Calculated results with some random noise added

Q: What does approximate HSE06 give for the (Ta_Hf + Si_Hf) complex in o-HfO2 (space group #29) (remark: the host may rearrange around Si_Hf–Ta_Hf(+3))?
A: The binding energy for (Si_Hf–Ta_Hf)³⁺ from Si_Hf⁺ + Ta_Hf⁺ + h⁺ (energy released on pairing) is -0.32 eV.

Q: What does approximate HSE06 give for the (Si_Al + Mg_Al) complex in wurtzite AlN (space group #186)?
A: The binding energy for EF at the CBM (energy released on pairing) is 0.5 eV.

Q: What does approximate HSE06 give for Ca on Al's site next to Zn on Al's site in alpha-Al2O3 (space group R-3c)?
A: The binding energy for (Ca_Al–Zn_Al)²⁻ from Ca_Al⁻ + Zn_Al⁻ (energy released on pairing) is -0.18 eV.

Task: estimate the approximate HSE06 result for the (Y_Zr + Mg_Zr) complex in m-ZrO2 (remark: the host may rearrange around Mg_Zr(+1)).
Answer: binding energy for (Mg_Zr–Y_Zr)⁰ from Mg_Zr⁺ + Y_Zr⁻ (energy released on pairing) 0.92 eV

Q: What does approximate HSE06 give for the (O_C + B_C) complex in 4H-SiC (space group #186)?
A: The binding energy for EF at midgap (energy released on pairing) is 0.88 eV.

Q: What does approximate r2SCAN give for diffusion of interstitial Cr in diamond-cubic C (space group #227) (q = 0) (remark: At the highest saddle the closed shell isn't the lowest electronic state)?
A: The 3D migration barrier is 3.36 eV.

Q: What does approximate HSE06 give for the (F_N + Ca_Ga) complex in wurtzite GaN (space group #186)?
A: The transition level ε(-/+) measured from the VBM is 2.99 eV.

Task: estimate the approximate HSE06 result for the (Ga_i + C_O) complex in monoclinic Ga2O3 (remark: C_O–Ga_i(+7) may not be converged; C_O–Ga_i(+6) may not be converged).
Answer: transition level ε(6+/7+) measured from the VBM 1.13 eV

Q: What does approximate HSE06 give for the (Si_i + In_Si) complex in c-Si?
A: The binding energy for (In_Si–Si_i)⁰ from In_Si⁻ + Si_i⁺ (energy released on pairing) is 0.95 eV.

Q: What does approximate HSE06 give for diffusion of interstitial Pt in rhombohedral AlLaO3 (space group #167) (q = 0)?
A: The 3D migration barrier is 1.22 eV.

Task: estimate the approximate HSE06 result for the (Sr_Hf + Al_Zr) complex in monoclinic ordered Hf0.5Zr0.5O2 (space group #7) (an ordered alloy) (remark: the host may rearrange around Al_Zr–Sr_Hf(-1)).
Answer: binding energy for (Al_Zr–Sr_Hf)⁻ from Al_Zr⁻ + Sr_Hf⁰ (energy released on pairing) 1.33 eV

Q: What does approximate r2SCAN give for diffusion of interstitial O in zinc-blende ZnS (space group #216) (q = 0)?
A: The 3D migration barrier is 1.41 eV.

Task: estimate the approximate HSE06 result for C on Si's site next to interstitial O in beta-Si3N4 (space group P63/m) (remark: C_Si–O_i can rearrange into a lower defect; the host may rearrange around O_i(-2)).
Answer: binding energy for EF at midgap (energy released on pairing) 1.15 eV

Q: What does approximate HSE06 give for the (Y_Ti + Al_Ti) complex in anatase TiO2 (space group #141)?
A: The binding energy for neutral pair from neutral constituents (energy released on pairing) is 0.83 eV.

Q: What does approximate HSE06 give for the (H_i + Vac_As) complex in zinc-blende GaAs (remark: v_As–H_i can rearrange into a lower defect; v_As can rearrange into a lower defect)?
A: The binding energy for neutral pair from neutral constituents (energy released on pairing) is 2.56 eV.

Task: estimate the approximate HSE06 result for the (O_N + C_N) complex in cubic BN.
Answer: binding energy for neutral pair from neutral constituents (energy released on pairing) 6.08 eV

Task: estimate the approximate HSE06 result for S on O's site next to Sn on Zn's site in wurtzite ZnO (space group P63mc).
Answer: binding energy for neutral pair from neutral constituents (energy released on pairing) -0.09 eV

Q: What does approximate HSE06 give for La on Ca's site next to a vacancy of Ca in CaF2 (space group Fm-3m) (remark: the host may rearrange around La_Ca–v_Ca(+2); a lower state of La_Ca–v_Ca(+2) may be missing; the host may rearrange around La_Ca–v_Ca(+1))?
A: The transition level ε(+/2+) measured from the VBM is 0.84 eV.

Q: What does approximate HSE06 give for the (O_i + H_i) complex in alpha-quartz SiO2?
A: The transition level ε(-/0) measured from the VBM is 2.67 eV.

Q: What does approximate HSE06 give for the (O_i + N_Ge) complex in diamond-cubic Ge?
A: The binding energy for (N_Ge–O_i)⁺ from N_Ge⁺ + O_i⁰ (energy released on pairing) is 0.99 eV.

Task: estimate the approximate r2SCAN result for diffusion of interstitial C in WC-type TaN (space group #187).
Answer: 3D migration barrier 2.75 eV

Task: estimate the approximate HSE06 result for P on Si's site next to P on Si's site in ZrSiO4 (space group I41/amd).
Answer: binding energy for neutral pair from neutral constituents (energy released on pairing) 0.79 eV

Task: estimate the approximate r2SCAN result for diffusion of interstitial Mn in α-quartz GeO2 (space group #152) (q = +2, unpaired electrons: 5).
Answer: migration barrier along [0 0 1] 0.57 eV

Task: estimate the approximate HSE06 result for the (Zn_In + Ga_In) complex in cubic In2O3.
Answer: binding energy for EF at the CBM (energy released on pairing) 0.16 eV